Estimates, from a fitted model

ML-estimated average atomic volume [Å³ per atom]:
MnHS$_5$C | 19.81
Ba2Ca2Sb2O | 30.0
Sr$_4$MgSi$_3$MoO$_{13}$ | 13.55